# Learned estimates of DFT results for materials that may not exist

glassy Ga-Sb-Ge-S (21 at.% Sb, 7 at.% Ge and 4 at.% S, balance Ga) by ML-r2SCAN+rVV10 (remark: a learned potential made the glass) => Young's modulus 62 GPa
BiC₂SY₄ (P6̄m2, hexagonal), (0001) slab by ML-DFT-r2SCAN => work function 4.7 eV
Ta(110) on PbF2(111) (fluorite structure) by ML-r2SCAN+rVV10 with HSE06 band edges => electron barrier 2.3 eV
C₃CdCl₃CsS₃ (P2₁/c, monoclinic) by ML-DFT-r2SCAN => mean electron mass 4 electron masses
amorphous Al₂O₃ with a Sc metal gate, with 7 O/nm² at the interface by ML-DFT-r2SCAN (remark: a learned potential made the glass) => unrelaxed work of separation 2.8 J/m²
cubic ScSb(100)/tetragonal Ca₄Bi₂O(001) by ML-r2SCAN+rVV10 with HSE06 band edges (remark: this method failed a lab check) => electron barrier 1.0 eV
O₆Pa₂Rb (P3̄m1, trigonal) by ML-r2SCAN+rVV10 => shear modulus 38 GPa
Au₂BaPt₃ (P6/mmm, hexagonal), (0001) slab by an ML model of the study of adsorption in HSE06+D4 (starting from r2SCAN+rVV10's structures) => adsorption energy of CO by HSE06+D4 -2.4 eV